Surrogate-model predictions

Task: estimate the ML-r2SCAN+rVV10 result for Fe3Al2Si4(010) (Cmcm) grown on AgScO2(0001) (R-3m) (remark: this method failed a lab check: work of separation).
Answer: work of separation 2.76 J/m²